Estimates for ideal, clean interfaces

Formula	Functional	Work of separation (WoS) [J m-2]
tetragonal Ba2SnO4 (001)/cubic Ge (111)	ML-r2SCAN+rVV10	0.7